These calculated values have been blurred a little, so none is exact

Calculations on a Sr–Sn defect pair (Sr_Hf–Sn_Hf) in monoclinic hafnium(IV) oxide (#14) with approximate HSE06 (remark: the host may rearrange around Sn_Hf–Sr_Hf(+1); a lower state of Sn_Hf–Sr_Hf(+1) may be missing; the host may rearrange around Sr_Hf(+2)) yield an Eb (energy cost of separating the pair) for Fermi level at the host's own trapped hole's level of -0.02 eV.